Estimates for ideal, clean interfaces

With surrogate r2SCAN+rVV10, we obtain for Fd-3m YNi2(111) on P63/mmc AuSn(0001) an interface separation energy of 3.53 J/m^2.